Estimates, from a fitted model

Columns: ML-estimated fundamental band gap [eV]; ML-estimated volume per atom [Å³]; ML-estimated modulus of rigidity [GPa]
YAg2S4: 1.66, 21, 19.8
NiBiSO: 0.77, 16.3, 36.4
CsS2: 2.59, 34, 5.6
CI2.4Br1.6: 2.57, 36, 5.2
Al0.3In0.7H3NBr3: 3.57, 20, 6.8
Sr0.7Eu0.3ScCuS3: 1.92, 19.9, 39.4
SrPr2ZnO5: 4.43, 14.2, 63
Mn2Sb2S5: 1.43, 22, 19.2
La4ZnGa2Se10: 2.09, 26, 26.1
Na0.2K0.8Ag2PS4: 2.91, 22, 14.6
Nd2Zr2Se2O5: 2.42, 17.4, 59
Ca3In2P4: 1.48, 24, 33.2
KBiTe3: 0.51, 37, 10.2
K2Mo2S2O11: 3.44, 15.2, 14.3
Ti0.9532Ta0.0468O2: 3.30, 10.8, 93
Tl4SnTe4: 0.61, 33, 8.8